Rough figures, taken from calculations and perturbed at random.

The valence-band edge of the film above that of the substrate that approximate r²SCAN+rVV10 with HSE06 band edges assigns to P21/c GeS2(001) on Fd-3m C(111) is about 0.4 eV.
Within the approximate r²SCAN with HSE06 band edges approximation, the Φ_Bp for GaAs(001) covered by LaIr2 (remark: this method failed its lab check) takes the value 0.83 eV.
In this work, the conduction-band edge of the film above that of the substrate for Fm-3m Cs2PtCl6(110) on P-3m1 SrMg2As2(10-11) at the approximate r²SCAN+rVV10 with HSE06 band edges level is -1.59 eV.
We report the approximate r2SCAN meta-GGA Gibbs energy of GB segregation for I in Pd at 600 K as -0.66 eV.
With approximate r2SCAN meta-GGA, the metastable transition level (5+/4+) above E_v for carbon on the nitrogen site complexed with boron on the aluminum site (C_N–B_Al) in wurtzite aluminium nitride (remark: B_Al–C_N(+5) has rearranged away from the named sites; B_Al–C_N(+5) may not be converged) is -0.1 eV.
For reference, the approximate r2SCAN meta-GGA E_seg,min for gold containing dissolved phosphorus at 450 kelvin is -0.55 eV.
We consider the In2Se3-oct/PtTe2 vdW heterojunction (remark: unreliable, as it has next to no gap), for which the approximate r²SCAN+rVV10 with HSE06 band edges conduction-band edge of the top layer above that of the bottom layer is about -1.0 eV.
Using approximate HSE06 hybrid DFT, we find that the migration energy (E_m) parallel to [0 0 1] for interstitial helium (He_i) diffusion in α-quartz germanium oxide (net charge 0) is 0.1 eV.
If you need the conduction-band edge of the top layer above that of the bottom layer for BN on Bi2Te2S, approximate r²SCAN+rVV10 with HSE06 band edges gives about 4.2 eV.
Q: What is the approximate HSE06 hybrid DFT E_bind (positive means attraction) for neutral pair from neutral constituents for hydrogen at an interstitial site complexed with a vacant silicon site (H_i–Va_Si) in α-quartz silicon dioxide? A: 5.5 eV.
With exchange and correlation described by approximate PBE0, the acceptor level (0/-) above E_v for scandium on the aluminum site complexed with carbon on the nitrogen site (Sc_Al–C_N) in 2H-aluminium nitride is 2.67 eV.
What does approximate HSE06 hybrid DFT give for the migration barrier in the (0 0 1) plane of interstitial palladium (Pd_i) diffusion in wurtzite gallium(III) nitride (doubly positive, unpaired electrons: 2) (remark: If the spin changes on the way, to 0 unpaired electrons, the barrier in r2SCAN could be as low as 0.41 eV; If the spin changes on the way, to 0 unpaired electrons, the barrier in HSE06 could be as low as 0.44 eV)? about 0.79 eV.
The approximate HSE06 hybrid DFT double acceptor level (-/2-) above E_v for B on Si's site next to N on O's site in α-quartz SiO2 (P3221) is 5.9 eV.
Question: For Ge in Ir at 600 K, what is the E_seg,min in approximate r2SCAN meta-GGA? Answer: about -1.1 eV.
For a system consisting of I4/mmm Pa(110) on P63/mmc MoS2(0001) (remark: this method failed a lab check: a barrier's change between two metals on one substrate), the approximate r²SCAN+rVV10 with HSE06 band edges Φ_Bp is 0.9 eV.
Our approximate r²SCAN+rVV10 with HSE06 band edges estimate of the valence-band edge of the film above that of the substrate for hexagonal MoSe2(0001) grown on tetragonal NbO2(100) is about -0.1 eV.
The short answer is that the approximate HSE06 hybrid DFT E_bind (positive means attraction) for E_F = E_v + E_g/2 for a vacant molybdenum site complexed with selenium on the sulfur site (Va_Mo–Se_S) in 2H-molybdenum(IV) sulfide is about -0.08 eV.
